Values estimated by a neural network for known or invented materials (not calculations):

## La$_3$O$_4$I [P4/mmm]
ML-r2SCAN, without spin-orbit coupling, over all directions results
electron effective mass: 0.72 m0